TaO_x-inserted amorphous SiO2/HfO2 at a cation dose of 10.9×10¹⁴ cm⁻²
functional: ML-r²SCAN
remark: a learned potential made the glass; this method failed a lab check; the HfO2 is largely crystalline
threshold-voltage change (ΔVTH): -0.22 V

a-SiO2/a-HfO2 (oxide layer: 75% Y + 25% Nb)
functional: ML-r²SCAN
remark: a learned potential made the glass; this method failed a lab check; the HfO2 is largely crystalline
threshold-voltage change (ΔVTH): -0.28 V

a-SiO2/a-HfO2 (oxide layer: 75% Yb + 25% V)
functional: ML-r²SCAN
remark: a learned potential made the glass; this method failed a lab check; the HfO2 is largely crystalline
threshold-voltage change (ΔVTH): -0.16 V

a-SiO2/a-HfO2 (oxide layer: 75% Ac + 25% Pm)
functional: ML-r²SCAN
remark: a learned potential made the glass; this method failed a lab check; the HfO2 is largely crystalline
threshold-voltage change (ΔVTH): -0.59 V

amorphous SiO2/HfO2 with an oxide layer of 75% B and 25% Ti
functional: ML-r²SCAN
remark: a learned potential made the glass; this method failed a lab check; the HfO2 is largely crystalline
threshold-voltage change (ΔVTH): -0.10 V

amorphous SiO2/HfO2 with an oxide layer of 75% P and 25% Ga
functional: ML-r²SCAN
remark: a learned potential made the glass; this method failed a lab check; the HfO2 is largely crystalline
threshold-voltage change (ΔVTH): -0.30 V

a-SiO2/a-HfO2 (oxide layer: 75% Sr + 25% Sn)
functional: ML-r²SCAN
remark: a learned potential made the glass; this method failed a lab check; the HfO2 is largely crystalline
threshold-voltage change (ΔVTH): -0.91 V

amorphous SiO2/HfO2 with an oxide layer of 75% Y and 25% Lu
functional: ML-r²SCAN
remark: a learned potential made the glass; this method failed a lab check; the HfO2 is largely crystalline
threshold-voltage change (ΔVTH): -0.35 V

a-SiO2/a-HfO2 (oxide layer: 75% Al + 25% La)
functional: ML-r²SCAN
remark: a learned potential made the glass; this method failed a lab check; the HfO2 is largely crystalline
threshold-voltage change (ΔVTH): -0.16 V

a-SiO2/a-HfO2 (oxide layer: 50% Pb + 50% Sr)
functional: ML-r²SCAN
remark: a learned potential made the glass; this method failed a lab check; the HfO2 is largely crystalline
threshold-voltage change (ΔVTH): -1.10 V

amorphous SiO2/HfO2 with an oxide layer of 75% Eu and 25% Mo
functional: ML-r²SCAN
remark: a learned potential made the glass; this method failed a lab check; the HfO2 is largely crystalline
threshold-voltage change (ΔVTH): -0.33 V

a-SiO2/a-HfO2 (oxide layer: 75% In + 25% B)
functional: ML-r²SCAN
remark: a learned potential made the glass; this method failed a lab check; the HfO2 is largely crystalline
threshold-voltage change (ΔVTH): -0.13 V

amorphous SiO2/HfO2 with an oxide layer of 50% Li and 50% Mo
functional: ML-r²SCAN
remark: a learned potential made the glass; this method failed a lab check; the HfO2 is largely crystalline
threshold-voltage change (ΔVTH): -0.76 V

ScO_x-inserted amorphous SiO2/HfO2 at a cation dose of 10.9×10¹⁴ cm⁻²
functional: ML-r²SCAN
remark: a learned potential made the glass; this method failed a lab check; the HfO2 is largely crystalline
threshold-voltage change (ΔVTH): -0.12 V

a-SiO2/a-HfO2 (oxide layer: 75% Ga + 25% Rb)
functional: ML-r²SCAN
remark: a learned potential made the glass; this method failed a lab check; the HfO2 is largely crystalline
threshold-voltage change (ΔVTH): -0.56 V

amorphous SiO2/HfO2 with an oxide layer of Sn, at 10.9×10¹⁴ cations/cm²
functional: ML-r²SCAN
remark: a learned potential made the glass; this method failed a lab check; the HfO2 is largely crystalline
threshold-voltage change (ΔVTH): -0.02 V